| compound | space group | theory | remark | result |
|---|---|---|---|---|
| VGd2K2Br2O3F5 | P-1, triclinic | ML-r²SCAN | - | bulk modulus 30 GPa |
| YB2(10-11)/Li3P(0001) | - | ML-r²SCAN+rVV10 | this method failed a lab check | work of separation 1.1 J/m² |